Approximate values from a learned model for known or invented materials (not calculations)

Task: estimate the ML-r2SCAN+rVV10 result for amorphous La41Ti38Si21 oxide (remark: a learned potential made the glass).
Answer: formation energy -3.48 eV/atom

Q: What does ML-r2SCAN with HSE06 band edges give for Si (111) covered by MnCoSi, with As segregated at the interface (remark: this method failed a lab check)?
A: The electron barrier is 0.30 eV.

Task: estimate the ML-DFT (r2SCAN) result for a neutral copper monovacancy in NaCuHfSe₃ [Pnma] (Cu-rich).
Answer: formation energy 0.40 eV

Q: What does ML-hybrid DFT (HSE06) give for Cs₄Mg₂Sn₂SeS₇ [P2₁]?
A: The electronic permittivity is 3.71.

Q: What does an ML model of the study of adsorption in HSE06 (starting from r2SCAN's structures) give for the (331) surface of CaLaB₁₂ [Fm3̄m]?
A: The adsorption energy of H by HSE06 is -0.94 eV.

Task: estimate the ML-DFT (r2SCAN) result for amorphous Si94Fe6 oxide (remark: a learned potential made the glass).
Answer: static dielectric constant 3.93

Task: estimate the ML-hybrid DFT (HSE06) result for the (001) surface of Mg3AsP [Pnma] (from the bulk band edges).
Answer: ionization potential 4.36 eV

Task: estimate the ML-r2SCAN+rVV10 result for amorphous Fe75Bi25 oxide (remark: a learned potential made the glass).
Answer: density 6.52 g/cm³

Q: What does ML-r2SCAN+rVV10 with HSE06 band edges give for Fm-3m MgO(100) on I41/amd HfSiO4(100)?
A: The valence offset (film less substrate) is 1.30 eV.

Q: What does ML-r2SCAN+rVV10 give for the (13̄0) surface of DyIn₄Sb₃As₆S₃ [P1̄] (remark: 4f levels left out)?
A: The ionization potential is 5.03 eV.

Task: estimate the ML-r2SCAN+rVV10 result for amorphous Al58Ge33Si9 oxide (remark: a learned potential made the glass).
Answer: density 3.58 g/cm³

Task: estimate the ML-DFT (r2SCAN) result for an amorphous SiO₂/HfO₂ gate stack with 75% Nb–25% Ra oxide dipole layer (remark: a learned potential made the glass; this method failed a lab check; the HfO2 is largely crystalline).
Answer: threshold shift -0.558 V

Q: What does ML-r2SCAN+rVV10 give for Hf(TeO₃)₂ [P2₁]?
A: The shear modulus is 27.0 GPa.

Task: estimate the ML-DFT (r2SCAN) result for β-Hf₂O(PO₄)₂.
Answer: mean lattice thermal conductivity with one isotope of each element at 300 K by the Boltzmann equation in r2SCAN 6.1 W/(m K)

Task: estimate the ML-r2SCAN with HSE06 band edges result for a phosphorus-for-sulfur substitution in RhSnS [P2₁/c] (remark: further charges may be stable).
Answer: transition level above valence band (0/-1) 0.00 eV

Q: What does an ML model of a dielectric-dependent hybrid with spin–orbit coupling give for Ba0.5Pb0.5TiO3/KTaO3 on SrTiO3(001) (remark: this method failed a lab check)?
A: The electron barrier from the first layer into the second is 0.15 eV.

Q: What does an ML model of the study of adsorption in HSE06+D4 (starting from r2SCAN's structures) give for the (011̄2) surface of ZrV(BO₃)₂ [R3̄]?
A: The adsorption energy of CO by HSE06+D4 is -0.80 eV.

Q: What does ML-r2SCAN with HSE06 band edges give for a potassium-on-selenium antisite in K₂CuVSe₄ [Fddd] (in the growth that favours it most) (remark: further charges may be stable)?
A: The formation energy with Fermi level in mid gap is 2.46 eV.

Task: estimate the ML-DFT (r2SCAN) result for the (110) surface of La3Eu5O12 [I-43m].
Answer: ionization potential 3.96 eV

Task: estimate the ML-DFT (r2SCAN) result for Nd₂WO₆ [Cm] (at 300 K).
Answer: isotopically pure lattice thermal conductivity 2.59 W/(m K)

Q: What does ML-DFT (r2SCAN) give for La3YSc4O12 [Pm] (remark: without LO-TO splitting)?
A: The highest zone-center phonon frequency is 665 cm⁻¹.

Q: What does ML-HSE06 with spin–orbit coupling give for the InₓAl₁₋ₓP (x = 0.5)/AlₓGa₁₋ₓAs (x = 0.125) interface, coherently strained to (001)-oriented GaAs (remark: this method failed a lab check)?
A: The electron barrier from the first layer into the second is -0.05 eV.

Q: What does ML-r2SCAN+rVV10 give for hexagonal MoS₂ (0001)/tetragonal Sr₃Ti₂O₇ (001) (remark: this method failed a lab check)?
A: The work of separation is 0.43 J/m².

Q: What does ML-r2SCAN+rVV10 with HSE06 band edges give for tungsten at an interstitial site in MgHg₃S₄ [P4̄3m] (remark: further charges may be stable)?
A: The transition level above valence band (+1/0) is 1.41 eV.